These notes report only estimates from a machine-learned model of what the named methods would give, not calculations or measurements. Some random noise has been added.

The short answer is that the ML-predicted HSE06 pair binding energy (energy cost of separating the pair) for neutral defects for the complex formed by Cu in an interstitial position and N in an interstitial position (Cu$_{i}$–N$_{i}$) in wurtzite BeO is about 6.1 eV.
The ML-predicted HSE06 functional places the E_bind for neutral defects (> 0 is attractive) for C on As's site next to interstitial Al in zinc-blende GaAs (F-43m) at 1.9 eV.
The ML-predicted HSE06 E_bind for neutral pair from neutral constituents (energy cost of separating the pair) for Zn_{Ge}-Zn_{i} in diamond-cubic germanium (Fd-3m) is about 2.0 eV.
Within the ML-predicted HSE06 approximation, the E_b for neutral defects (energy cost of separating the pair) for P on As's site next to interstitial Mo in CuAu-I ordered InGaAs2 (P-4m2, an ordered alloy) takes the value about 0.53 eV.
Q: What is the ML-predicted r²SCAN relaxed separation work (lower of the values for leaving the impurity on the film or on the substrate) for TiAl(101) in contact with IrO2(100) across an interface containing a sheet density of 4.2e14 H atoms per cm² (remark: not checked against measurements)? A: 4.6 J m-2.
The value we adopt for the ML-predicted r²SCAN relaxed work of separation (cost per unit area of detaching the film, with the impurity on the more favourable face) of the Ru(0001)/CdF2(111) junction incorporating 1/2 ML of Al (remark: not checked against measurements) is 1.34 J m-2.
Our ML-predicted r2SCAN+rVV10 estimate of the work of adhesion (energy per area to part the interface into relaxed surfaces, leaving the impurity where the energy is lower) for Sb(0001) on W2C(111) with B impurities at 3.4e14 cm⁻² between them (remark: this method has passed no lab check, and failed one on pairs that react) is 1.4 J m-2.
Density functional theory with ML-predicted r2SCAN+rVV10 puts the interfacial work of separation for the TiN(001)/baddeleyite-type ZrO2(-111) junction incorporating 6.8 atoms of Cl per square nanometre (remark: this method failed a lab check: a work of adhesion's change between two substrates) at 0.5 J m-2.
In ML-predicted HSE06, the association energy (energy released on pairing, with all species neutral) associated with the 1NN complex of an extra Ta atom on the monolayer with one Fe atom adsorbed on the sheet in ML WSe2 is 0.9 eV.
